HfSiS/1L-MoSe2 by ML-r²SCAN+rVV10 → Wad (unrelaxed) 0.30 J m-2
Cu(111)/1L-MoSe2 by ML-r²SCAN+rVV10 → Wad (unrelaxed) 0.91 J m-2